Estimated by a model fitted to DFT

Fe on In's site next to Sn on In's site in bixbyite In2O3 (Ia-3) was studied in ML-HSE06, where its fixed-charge binding energy (q = 0) equals 0.36 eV.

The Ga_O-V_O pair, q = -1 in bixbyite Y2O3 was studied in estimated HSE06, where its rate-limiting migration barrier equals 2.7 eV.

Within estimated HSE06, an Y atom occupying a Zr site paired with interstitial Fe in HfZrO4 (Pc) (an ordered alloy) is found to have a binding energy (positive if they attract) (Fermi level at the conduction band's bottom) of 0 eV.

Within estimated HSE06, a manganese interstitial beside selenium substituting for silicon in diamond cubic Si (Fd-3m) is found to have a fixed-charge binding energy (q = +1) of 1.14 eV.

Within ML-HSE06, Nb substituting for Ga paired with Sn at a Ga site in β-Ga2O3 (remark: shallow levels aren't counted) is found to have a E(+3/+2) − E_VBM of 2.46 eV.

Within ML-predicted HSE06, substitutional Hf on the Al site directly beside In substituting for Al in α-Al2O3 (R-3c) (remark: shallow levels aren't counted) is found to have a +1/-1 thermodynamic level below the CBM of 1.7 eV.

Within surrogate HSE06, the nearest-neighbour pair of an extra Co atom between lattice sites and a single Ca atom replacing Sc in cubic Sc2O3 (Ia-3) is found to have a binding energy (positive if they attract) (Ca_Sc(-1) + Co_i(+1) → Ca_Sc–Co_i(0)) of 0.47 eV.

A vacancy of N next to interstitial Mn in wurtzite GaN was studied in surrogate HSE06, where its binding energy of the complex formed via v_N(+1) + Mn_i(0) → v_N–Mn_i(+1) equals 1.52 eV.

Within ML-predicted HSE, a complex of a missing Zr atom and an interstitial vanadium atom in zircon-type ZrSiO₄ is found to have an association energy for V_Zr⁴⁻ + vanadiumᵢ⁺ -> (V_Zr-vanadiumᵢ)³⁻ (positive = bound) of 3.67 eV.

Within ML-predicted r2SCAN, the Y_Be-V_Be pair in the -1 charge state in BeO (P63mc) (wurtzite) is found to have a diffusion barrier of 2.48 eV.

Within ML-predicted hybrid DFT (HSE06), interstitial H next to interstitial vanadium (V, which isn't a vacancy) in wurtzite AlN (P63mc) is found to have an E_bind ((H_i-vanadium_i)′ formed from H_i′ + vanadium_i^{×}, isolated defects minus complex) of 0.62 eV.

F on Se's site next to Mg on Zn's site in zinc-blende ZnSe was studied in ML-predicted HSE06, where its binding energy (positive if they attract) (Fermi level at the conduction band's bottom) equals 0.57 eV.

Within ML-predicted HSE06, the Sn_Hf-Ni_i pair in monoclinic HfO2 (P21/c) is found to have a neutral-state association energy of 0.39 eV.

A nearest-neighbor pair of a Sb_Sn substitution and Li at a Sn site in cassiterite (SnO2) was studied in ML-HSE06 (remark: shallow levels aren't counted), where its transition level above valence band (0/-1) equals 0.98 eV.

The Ga monovacancy next to a single Na atom replacing In in InGaZnO4 (P2/m) (an ordered alloy) was studied in ML-HSE06, where its charge-conserving binding energy for Na_In(-1) + v_Ga(0) → Na_In–v_Ga(-1) equals 0.92 eV.

Fe on Mg's site next to interstitial vanadium (V, which isn't a vacancy) in MgO (Fm-3m) was studied in ML-HSE06, where its binding energy (positive if they attract) (Fe_Mg(-1) + vanadium_i(0) + e⁻ → Fe_Mg–vanadium_i(-2)) equals 1.6 eV.

The O_C-Li_i pair in diamond was studied in estimated HSE06, where its binding energy for all-neutral constituents equals 4.55 eV.

A complex of substitutional C on the Zn sublattice and the Zn vacancy in zincite (ZnO) was studied in estimated HSE06, where its binding energy (attraction positive) for C_Zn(+2) + v_Zn(-2) → C_Zn–v_Zn(0) equals 2.7 eV.

The first-neighbour pair formed by C substituting for O and one Se atom in place of a host O atom in low quartz (SiO2) was studied in ML-estimated HSE06, where its binding energy (positive if they attract) (C_O(+2) + Se_O(+1) → C_O–Se_O(+3)) equals 0.7 eV.

Within surrogate r2SCAN, Ni(Co) diffusing via V(Co) in Co (P63/mmc) (hcp) is found to have a long-range migration barrier of 0.81 eV.

The As_In-P_In complex in zinc-blende InP (F-43m) was studied in surrogate HSE06 (remark: shallow levels aren't counted), where its +1/0 level, VBM-referenced equals 1.1 eV.

The +2 state of the interstitial He atom in zinc-blende ZnTe was studied in ML-HSE06, where its energy barrier for diffusion (excluding formation) equals 0.78 eV.

Mg on Si's site next to Zr on Si's site in beta-Si3N4 (P63/m) was studied in estimated HSE06 (remark: shallow levels aren't counted), where its energy of the -1/-2 transition below the conduction band bottom equals 4.26 eV.

Within ML-estimated HSE06, the +3 state of interstitial Co atoms in LaAlO3 (rhombohedral) is found to have a long-range migration barrier of 2.82 eV.

A nearest-neighbor pair of Zn on the Si site and Y in place of one Si atom in 3C-SiC was studied in ML-predicted HSE06, where its binding energy (positive if they attract) (Y_Si(-1) + Zn_Si(-2) → Y_Si–Zn_Si(-3)) equals -0.86 eV.

Within ML-estimated HSE06, a complex of a single Si atom replacing Ga and a single N atom replacing Sb at nearest-neighbour separation in zinc-blende GaSb (remark: shallow levels aren't counted) is found to have a (+1/-1) level measured from the valence band maximum of 0.59 eV.

Ge in interstitial configuration carrying total charge +2 in CdTe (zinc-blende) was studied in ML-predicted r2SCAN, where its diffusion barrier equals 0.79 eV.

Within surrogate HSE06, the 1NN complex of a single O atom replacing Zr with a single Y atom replacing Zr in monoclinic ZrO2 (remark: shallow levels aren't counted) is found to have a ε(0/-1) − E_V of 1.66 eV.

O on Ge's site next to Ti on Ge's site in diamond-cubic Ge (Fd-3m) was studied in ML-estimated HSE06, where its binding energy associated with O_Ge(-1) + Ti_Ge(0) → O_Ge–Ti_Ge(-1) equals 1.17 eV.

Within ML-HSE06, Ag on Ga's site next to As on Ga's site in zinc-blende GaAs is found to have a pair binding energy for a Fermi level at mid-gap of 0.96 eV.

Ge on Si's site next to a vacancy of Ge in zinc-blende SiGe (an ordered alloy) was studied in ML-estimated HSE06, where its neutral binding energy equals 0.86 eV.

Within ML-predicted HSE06, a nearest-neighbor pair of a H atom at an interstitial site and Be in place of one Si atom in hafnon (HfSiO4) (remark: shallow levels aren't counted) is found to have an energy of the -1/-3 transition above the valence band top of 6.16 eV.